# Machine-learning estimates for materials that may not exist

the interface between crystalline Pb3Ir and Al2O3 was studied in ML-DFT-r2SCAN (remark: a learned potential made the glass; this method failed a lab check), where its metal gate effective work function equals 4.1 eV.

Within ML-DFT-r2SCAN, the interface between crystalline HfPbN2 and ZrO2, with 7 interfacial O atoms per nm² (remark: a learned potential made the glass; this method failed a lab check) is found to have a metal gate effective work function of 4.5 eV.

the interface between RuCo3 and ZrO2 was studied in ML-DFT-r2SCAN (remark: a learned potential made the glass; this method failed a lab check), where its metal gate effective work function equals 4.4 eV.

the interface between W3Tl and HfO2 was studied in ML-DFT-r2SCAN (remark: a learned potential made the glass; this method failed a lab check), where its metal gate effective work function equals 4.0 eV.

Within ML-DFT-r2SCAN, the interface between Cd3Ti and HfO2, with 4.5 interfacial O atoms per nm² (remark: a learned potential made the glass; this method failed a lab check) is found to have a metal gate effective work function of 4.0 eV.

Within ML-DFT-r2SCAN, Ir3Au on amorphous Al2O3 (remark: a learned potential made the glass; this method failed a lab check) is found to have a metal gate effective work function of 4.9 eV.

Within ML-DFT-r2SCAN, the interface between Al3Tl and Al2O3 (remark: a learned potential made the glass; this method failed a lab check) is found to have a metal gate effective work function of 3.6 eV.

Within ML-DFT-r2SCAN, the interface between TiTl and HfO2 (remark: a learned potential made the glass; this method failed a lab check) is found to have a metal gate effective work function of 3.7 eV.

the interface between crystalline TiWN2 and SiO2 was studied in ML-DFT-r2SCAN (remark: a learned potential made the glass; this method failed a lab check), where its metal gate effective work function equals 3.6 eV.

crystalline W3Au on amorphous SiO2 was studied in ML-DFT-r2SCAN (remark: a learned potential made the glass; this method failed a lab check), where its metal gate effective work function equals 4.5 eV.

Within ML-DFT-r2SCAN, the interface between Cr3Zr and Al2O3 (remark: a learned potential made the glass; this method failed a lab check) is found to have a metal gate effective work function of 3.7 eV.

the interface between crystalline Ti3MoC4 and HfSiO4 was studied in ML-DFT-r2SCAN (remark: a learned potential made the glass; this method failed a lab check), where its metal gate effective work function equals 4.5 eV.

Within ML-DFT-r2SCAN, the interface between Sb3Ir and HfO2 (remark: a learned potential made the glass; this method failed a lab check) is found to have a metal gate effective work function of 4.8 eV.

Within ML-DFT-r2SCAN, the interface between Cd and Al2O3 (remark: a learned potential made the glass; this method failed a lab check) is found to have a metal gate effective work function of 3.8 eV.

Within ML-DFT-r2SCAN, the interface between Re3Si and Al2O3 (remark: a learned potential made the glass; this method failed a lab check) is found to have a metal gate effective work function of 4.3 eV.

crystalline OsRu on amorphous HfO2 with 7 O/nm² between them was studied in ML-DFT-r2SCAN (remark: a learned potential made the glass; this method failed a lab check), where its metal gate effective work function equals 5.6 eV.

largely disordered PbRh on amorphous ZrO2 was studied in ML-DFT-r2SCAN (remark: a learned potential made the glass; this method failed a lab check), where its metal gate effective work function equals 4.3 eV.

Within ML-DFT-r2SCAN, crystalline Hf3MoN4 on amorphous SiO2 (remark: a learned potential made the glass; this method failed a lab check) is found to have a metal gate effective work function of 4.8 eV.

Within ML-DFT-r2SCAN, the interface between Ba3Ir and SiO2 (remark: a learned potential made the glass; this method failed a lab check) is found to have a metal gate effective work function of 2.8 eV.

the interface between largely disordered PbPd and SiO2 was studied in ML-DFT-r2SCAN (remark: a learned potential made the glass; this method failed a lab check), where its metal gate effective work function equals 3.9 eV.

Within ML-DFT-r2SCAN, the interface between largely disordered Zr3Ni and HfSiO4 (remark: a learned potential made the glass; this method failed a lab check) is found to have a metal gate effective work function of 3.9 eV.

Within ML-DFT-r2SCAN, TaOs on amorphous Al2O3 (remark: a learned potential made the glass; this method failed a lab check) is found to have a metal gate effective work function of 4.1 eV.

crystalline Pd on amorphous Al2O3 was studied in ML-DFT-r2SCAN (remark: a learned potential made the glass; this method failed a lab check), where its metal gate effective work function equals 5.3 eV.

Within ML-DFT-r2SCAN, the interface between Ir3Ni and SiO2 (remark: a learned potential made the glass; this method failed a lab check) is found to have a metal gate effective work function of 4.8 eV.